{"formula": "SrBr·2H2O", "sg": "P21/c", "case": "oxygen on the bromine site, in the growth that favours it most", "xc": "ML-r2SCAN+rVV10 with HSE06 band edges", "remark": "further charges may be stable", "formation energy for E_F in the middle of the band gap [eV]": 1.47}
{"formula": "HBaP3O9", "sg": "P212121", "case": "hydrogen interstitial, in the growth that favours it most", "xc": "ML-r2SCAN with HSE06 band edges", "remark": "further charges may be stable", "formation energy for E_F in the middle of the band gap [eV]": 1.35}
{"formula": "Zr3O3N2", "sg": "Cm", "case": "Nb on Zr's site, in the growth that favours it most", "xc": "ML-r2SCAN with HSE06 band edges", "remark": "further charges may be stable", "formation energy for E_F in the middle of the band gap [eV]": 0.89}
{"formula": "Sc8In2Ge3N14", "sg": "Cmm2", "case": "substitutional carbon on the indium site, in the growth that favours it most", "xc": "ML-r2SCAN with HSE06 band edges", "remark": "further charges may be stable", "formation energy for E_F in the middle of the band gap [eV]": 1.77}
{"formula": "Zn2ZrGeN4", "sg": "Cc", "case": "zinc vacancy defect, in the growth that favours it most", "xc": "ML-r2SCAN with HSE06 band edges", "remark": "further charges may be stable", "formation energy for E_F in the middle of the band gap [eV]": 3.86}
{"formula": "GeZr3O8", "sg": "P1", "case": "interstitial O, in the growth that favours it most", "xc": "ML-r2SCAN with HSE06 band edges", "remark": "further charges may be stable", "formation energy for E_F in the middle of the band gap [eV]": 2.17}
{"formula": "Sr3AlSb3", "sg": "Cmce", "case": "Mg on Al's site, in the growth that favours it most", "xc": "ML-r2SCAN+rVV10 with HSE06 band edges", "remark": "further charges may be stable", "formation energy for E_F in the middle of the band gap [eV]": 0.24}
{"formula": "Mg18GeSe13S6", "sg": "R-3", "case": "substitutional nitrogen on the selenium site", "xc": "an ML model of the study of a defect (r2SCAN+rVV10, against HSE06's band edges, with one trapped carrier's self-interaction removed)", "remark": "further charges may be stable", "defect formation energy (DFE) with E_F at the center of the band gap, under defect-favoring growth conditions [eV]": 1.80}
{"formula": "GeTe2 (germanium ditelluride)", "sg": "P21/c", "case": "substitutional aluminum on the germanium site", "xc": "an ML model of the study of a defect (r2SCAN+rVV10, against HSE06's band edges, with one trapped carrier's self-interaction removed)", "remark": "further charges may be stable", "defect formation energy (DFE) with E_F at the center of the band gap, under defect-favoring growth conditions [eV]": 0.14}
{"formula": "Mn2PN3", "sg": "Cmc21", "case": "nitrogen vacancy defect, in the growth that favours it most", "xc": "ML-r2SCAN with HSE06 band edges", "remark": "further charges may be stable", "formation energy for E_F in the middle of the band gap [eV]": 1.67}
{"formula": "Sr3WO6", "sg": "P21/c", "case": "F on O's site, in the growth that favours it most", "xc": "ML-r2SCAN with HSE06 band edges", "remark": "further charges may be stable", "formation energy for E_F in the middle of the band gap [eV]": -0.74}
{"formula": "Sr4AgAuS6", "sg": "Cmcm", "case": "gold vacancy defect, in the growth that favours it most", "xc": "ML-r2SCAN with HSE06 band edges", "remark": "further charges may be stable", "formation energy for E_F in the middle of the band gap [eV]": 1.39}
{"formula": "LaTa3O9", "sg": "C2/m", "case": "hydrogen interstitial defect, in the growth that favours it most", "xc": "ML-r2SCAN with HSE06 band edges", "remark": "further charges may be stable", "formation energy for E_F in the middle of the band gap [eV]": -0.51}
{"formula": "ordered Sn0.3125Si0.6875", "sg": "Cm", "case": "substitutional bismuth on the tin site, in the growth that favours it most", "xc": "ML-r2SCAN with HSE06 band edges", "remark": "further charges may be stable", "formation energy for E_F in the middle of the band gap [eV]": 0.85}
{"formula": "Y3Au3Bi4", "sg": "I-43d", "case": "gold vacancy defect, in the growth that favours it most", "xc": "ML-r2SCAN+rVV10 with HSE06 band edges", "remark": "further charges may be stable", "formation energy for E_F in the middle of the band gap [eV]": 0.48}
{"formula": "ordered Li2Ta0.5Nb0.5VO6", "sg": "Cc", "case": "lithium vacancy defect", "xc": "an ML model of the study of a defect (r2SCAN, against HSE06's band edges)", "remark": "further charges may be stable", "defect formation energy (DFE) with E_F at the center of the band gap, under defect-favoring growth conditions [eV]": 1.01}
{"formula": "Mg3Zn8HgTe12", "sg": "P-1", "case": "zinc vacancy defect, in the growth that favours it most", "xc": "ML-r2SCAN+rVV10 with HSE06 band edges", "remark": "further charges may be stable", "formation energy for E_F in the middle of the band gap [eV]": 0.58}
{"formula": "Lu3ScO6", "sg": "R-3", "case": "oxygen on the scandium site", "xc": "an ML model of the study of a defect (r2SCAN, against HSE06's band edges, with one trapped carrier's self-interaction removed)", "remark": "further charges may be stable", "defect formation energy (DFE) with E_F at the center of the band gap, under defect-favoring growth conditions [eV]": 3.70}
{"formula": "In2Te3", "sg": "I41md", "case": "Sb on Te's site, in the growth that favours it most", "xc": "ML-r2SCAN+rVV10 with HSE06 band edges", "remark": "further charges may be stable", "formation energy for E_F in the middle of the band gap [eV]": 1.05}
{"formula": "ZnS (zinc monosulfide)", "sg": "F-43m", "case": "substitutional phosphorus on the sulfur site", "xc": "an ML model of the study of a defect (r2SCAN, against HSE06's band edges, with one trapped carrier's self-interaction removed)", "remark": "further charges may be stable", "defect formation energy (DFE) with E_F at the center of the band gap, under defect-favoring growth conditions [eV]": 0.61}
{"formula": "Sr3SnO", "sg": "P-6", "case": "oxygen on the tin site, in the growth that favours it most", "xc": "ML-r2SCAN with HSE06 band edges", "remark": "further charges may be stable", "formation energy for E_F in the middle of the band gap [eV]": 2.21}
{"formula": "Ca2Nb3O8", "sg": "C2/m", "case": "substitutional magnesium on the calcium site", "xc": "an ML model of the study of a defect (r2SCAN, against HSE06's band edges)", "remark": "further charges may be stable", "defect formation energy (DFE) with E_F at the center of the band gap, under defect-favoring growth conditions [eV]": 0.64}
{"formula": "ZnAl2O4 (zinc aluminate)", "sg": "Fd-3m", "case": "substitutional fluorine on the oxygen site, in the growth that favours it most", "xc": "ML-r2SCAN with HSE06 band edges", "remark": "further charges may be stable", "formation energy for E_F in the middle of the band gap [eV]": 0.19}
{"formula": "PtS2", "sg": "R-3m", "case": "O on S's site, in the growth that favours it most", "xc": "ML-r2SCAN+rVV10 with HSE06 band edges", "remark": "further charges may be stable", "formation energy for E_F in the middle of the band gap [eV]": 1.06}
{"formula": "BiTa7O19", "sg": "P-6c2", "case": "substitutional lead on the bismuth site, in the growth that favours it most", "xc": "ML-r2SCAN with HSE06 band edges", "remark": "further charges may be stable", "formation energy for E_F in the middle of the band gap [eV]": 0.12}
{"formula": "PbSnTe2", "sg": "R3m", "case": "substitutional chlorine on the tellurium site, in the growth that favours it most", "xc": "ML-r2SCAN+rVV10 with HSE06 band edges", "remark": "further charges may be stable", "formation energy for E_F in the middle of the band gap [eV]": 0.63}
{"formula": "LiBeN", "sg": "P21/c", "case": "Al on Be's site, in the growth that favours it most", "xc": "ML-r2SCAN with HSE06 band edges", "remark": "further charges may be stable", "formation energy for E_F in the middle of the band gap [eV]": 0.94}
{"formula": "PbPtI6", "sg": "C2/c", "case": "hydrogen interstitial defect", "xc": "an ML model of the study of a defect (r2SCAN+rVV10, against HSE06's band edges)", "remark": "further charges may be stable", "defect formation energy (DFE) with E_F at the center of the band gap, under defect-favoring growth conditions [eV]": 1.34}
{"formula": "LiGeBO4", "sg": "I-4", "case": "Ce on Li's site, in the growth that favours it most", "xc": "ML-r2SCAN with HSE06 band edges", "remark": "further charges may be stable", "formation energy for E_F in the middle of the band gap [eV]": 2.86}
{"formula": "AgBi2Se3Cl", "sg": "P21/m", "case": "substitutional fluorine on the selenium site, in the growth that favours it most", "xc": "ML-r2SCAN+rVV10 with HSE06 band edges", "remark": "further charges may be stable", "formation energy for E_F in the middle of the band gap [eV]": 0.62}
{"formula": "BaCu2GeS4", "sg": "P3121", "case": "hydrogen interstitial defect, in the growth that favours it most", "xc": "ML-r2SCAN with HSE06 band edges", "remark": "further charges may be stable", "formation energy for E_F in the middle of the band gap [eV]": 1.76}
{"formula": "ordered SrZr0.5Hf0.5SiO5", "sg": "P-1", "case": "hydrogen interstitial defect, in the growth that favours it most", "xc": "ML-r2SCAN with HSE06 band edges", "remark": "further charges may be stable", "formation energy for E_F in the middle of the band gap [eV]": 0.87}